Q: What does ML-DFT-r2SCAN give for MoRhYO6 (0001) (space group #163)?
A: The valence band maximum below the vacuum level is 6.11 eV.

Task: estimate the ML-r2SCAN+rVV10 result for C4H9NOS2 (space group #2).
Answer: estimated Eg 3.82 eV